Estimated by a model fitted to DFT

1. ScPd₃(100) (Pm-3m) on a SnSe(111) (Cmcm) substrate: ML-predicted r2SCAN+rVV10 (remark: this method failed a lab check: work of separation) work of separation 2.1 J/m²
2. InAs(111)A (F-43m) on a CaMg₂Bi₂(0001) (P-3m1) substrate: ML-predicted r2SCAN+rVV10 work of separation 0.7 J/m²
3. Pm-3n V3Si(111) on P63/mmc Hf(10-11): ML-predicted r2SCAN+rVV10 work of separation 4.2 J/m²
4. Fm-3m NdS(100) on P-62m SrAs(10-10): ML-predicted r2SCAN+rVV10 (remark: this method failed a lab check: work of separation) work of separation 0.9 J/m²